Estimates, from a fitted model

For each compound: ML-estimated formation enthalpy [eV atom⁻¹]; ML-estimated bulk modulus [GPa]; ML-estimated coefficient of linear thermal expansion [10⁻⁶ K⁻¹]; ML-estimated average atomic volume [Å^3]; ML-estimated Young's modulus [GPa]
barium tungsten oxide BaWO3 = -2.59 189 8.6 13.35 230
In2TeO = -0.87 47.5 17.4 23.0 49.1
SrH2O2 = -2.01 31.8 14.1 11.96 48.4
Al3Pd intermetallic = -0.52 117 14.6 15.76 154
O6Zr0.05C5.35 = -0.53 4.88 28.6 16.24 8.7
CeNi2Sn intermetallic = -0.54 95 13.7 18.32 94
platinum iodide PtI3 = -0.22 18.6 31.6 33.6 25.1
SrCa2N2 = -0.89 69 13.9 18.96 88